Crystal, Space group, Theory, Remark, Result
I-42d CuAlSe2(101) on P63mc CdS(10-10), -, ML-r2SCAN+rVV10, this method failed a lab check, work of separation W_sep 0.59 J m-2
P3̄m1 MgBr₂(0001)/R3c ZnSnO₃(112̄0) interface, -, ML-r2SCAN+rVV10 with HSE06 band edges, -, valence-band edge of MgBr₂ above that of ZnSnO₃ 0.48 eV
melt-quenched amorphous GaSbTeSe (atomic ratio Ga:Sb:Te:Se = 14:10:22:54), -, ML-r2SCAN+D3, a learned potential made the glass, estimated Eg excluding tail states 1.10 eV
Yb₄Pt₇P₆, Im3̄m, ML-r²SCAN, -, free-carrier plasma frequency 2.01 eV
"R3̄m AgScO₂(0001)/P4₂/mnm MgF₂(100) interface, lattice match 2", -, ML-r2SCAN+rVV10 with HSE06 band edges, -, valence-band edge of AgScO₂ above that of MgF₂ 6.64 eV
"melt-quenched amorphous Ti–Y–O–N (25.8 at.% Ti, 16.5 at.% Y, 20.8 at.% O and 37 at.% N)", -, ML-r2SCAN+rVV10, a learned potential made the glass, gravimetric density 4.59 g/cc
CeOS, P4/nmm, ML-HSE06, -, estimated bandgap energy 1.05 eV
Ag alloyed with Cr (T = 800 K), -, ML-r²SCAN, -, ΔG_seg at grain boundaries -0.03 eV